Predictions of a model fitted to DFT for real and hypothetical materials (not calculations)

Q: What does ML-r2SCAN+U+rVV10 and HSE06 give for YScBr2F2 [P-1, triclinic]?
A: The static dielectric constant κ is 8.

Q: What does ML-r2SCAN meta-GGA give for Mg3Zn2Ge2SbAs15 [P-1]?
A: The static dielectric constant κ is 16.

Q: What does ML-r2SCAN meta-GGA give for Na2Ti3Al3B2O13 [P-4, tetragonal]?
A: The static dielectric constant κ is 10.

Q: What does ML-r2SCAN meta-GGA give for Al5C3Sb [P63mc, hexagonal]?
A: The static dielectric constant κ is 18.